# Values estimated by a neural network

| Formula | Theory | Remark | Work of separation [J/m²] |
|---|---|---|---|
| CoGa(110) (Pm-3m) on a Sb2S3(100) (Pnma) substrate | ML-r²SCAN+rVV10 | this method failed a lab check | 1.05 |
| InGaN2(110) (Pmc21) [wurtzite (10-10)] on a BiOF(001) (P4/nmm) substrate | ML-r²SCAN+rVV10 | this method failed a lab check | 1.10 |
| SnTe(111) (Fm-3m) on a BaSi2O5(100) (Pnma) substrate | ML-r²SCAN+rVV10 | this method failed a lab check | 0.47 |
| Pnma SrZnO2(001) on P4/nmm BaHfN2(001), fit 2 | ML-r²SCAN+rVV10 | this method failed a lab check | 0.80 |
| R-3m Bi4Se3(0001) on R-3m Sb2Te3(0001) | ML-r²SCAN+rVV10 | this method failed a lab check | 0.32 |
| Fe3Si(110) (Fm-3m) on a Ga2O3(100) (C2/m) substrate | ML-r²SCAN+rVV10 | this method failed a lab check | 1.09 |
| PdSe2(001) (Pbca) on a Ta2AlC(0001) (P63/mmc) substrate, coincidence cell 2 | ML-r²SCAN+rVV10 | this method failed a lab check | 3.13 |
| V2B3(010) (Cmcm) on an Ir(111) (Fm-3m) substrate | ML-r²SCAN+rVV10 | this method failed a lab check | 5.44 |
| TiSi(210) (Pnma) on a K2Te(110) (Fm-3m) substrate, coincidence cell 2 | ML-r²SCAN+rVV10 | this method failed a lab check | 0.64 |
| P21/c TaON(111) on Immm Sr2PdO3(101) | ML-r²SCAN+rVV10 | this method failed a lab check | 0.87 |
| MgAs4(100) (P41212) on a GaN(0001)A (P63mc) substrate, coincidence cell 2 | ML-r²SCAN+rVV10 | this method failed a lab check | 1.79 |
| InGaAs2(001) (P-4m2) [zincblende (100)] on a XeF3(11-1) (P21/c) substrate | ML-r²SCAN+rVV10 | this method failed a lab check | 1.96 |